Y₂Pd(SO₄)₂(SbO₃)₂ (#2), Sb–Y exchange defect, charge: 0; ML-DFT (r2SCAN); energy to exchange two nearby atoms: 1.7 eV